Rough figures, taken from calculations and perturbed at random

Formula & Symmetry & Case & Method & Remark & Result \\
\hline
alpha-Al2O3 & R-3c & C on Al's site next to Ge on Al's site & approximate HSE06 hybrid DFT & C_Al–Ge_Al(-4) can rearrange into a lower defect; C_Al–Ge_Al(-4) has rearranged away from the named sites; the host may rearrange around C_Al–Ge_Al(-4); C_Al–Ge_Al(-4) may not be converged; the host may rearrange around C_Al(-3) & Eb (C(Al)′′′ + Ge(Al)′ → (C(Al)–Ge(Al))′′′′, energy released on pairing) 1.2 eV \\
monoclinic HfO₂ & - & fluorine–silicon defect pair (Fᵢ–Si(Hf)) & approximate HSE06 hybrid DFT & the host may rearrange around Si_Hf–F_i(0); Si_Hf–F_i can rearrange into a lower defect; the host may rearrange around F_i(0); F_i can rearrange into a lower defect & Eb (Si(Hf)× + Fᵢ× → (Si(Hf)–Fᵢ)×, energy released on pairing) 0.81 eV \\